Estimates, from a fitted model

Columns: ML-estimated highest optical phonon frequency [THz]; ML-estimated Debye temperature [K]; ML-estimated thermal conductivity k [W/(m K)]; ML-estimated modulus of rigidity [GPa]; ML-estimated average volume per atom [Å³]
LiY0.91Er0.09F4: 14, 420, 4.8, 35.1, 11.9
Al₂Li₈O₇: 24, 780, 7.5, 55, 9.4
LiNd: 7.0, 190, 20, 11.9, 29
HgLa₂Se₄: 6.4, 190, 0.8, 23.2, 28
Hf0.03Zr0.97SiO4: 30, 710, 12, 105, 10.9
BaMnNa₂Nb₂O₈: 24, 450, 1.6, 60, 13.0
HfNRbS (Pnma): 19, 290, 2.6, 43.5, 20
F₂O₁₁Pb₂Sb₄: 24, 320, 2.4, 45.4, 13.9
F₁₃OP₂SbSr: 30, 240, 0.77, 11.6, 14.7
Ba₂IKO₆: 22, 320, 1.4, 36.2, 16.1
H₈N₁₁: 100, 270, 2.8, 5.3, 9.7
NaFeCr2O8: 28, 380, 3.0, 26.0, 13.6
NiAg2SnS4: 11, 210, 0.72, 17.0, 21
LiBr₀.₅Cl₀.₅: 6.6, 310, 1.7, 18.1, 19.2
NiO₃Si: 30, 660, 7.1, 79, 10.1
DyO₁₂RbV₄: 30, 330, 2.3, 25.9, 15.3
Cs2Br4Pd (P4/mmm): 7.1, 110, 0.80, 5.2, 42
BaLa1.6Y0.4ZnO5 (I4/mcm): 19, 380, 1.6, 58, 15.2
Li0.2CdSb0.02P1.98: 15, 290, 2.1, 26.5, 22
Ba₂OP₂Sr₂: 10, 250, 1.0, 28.7, 28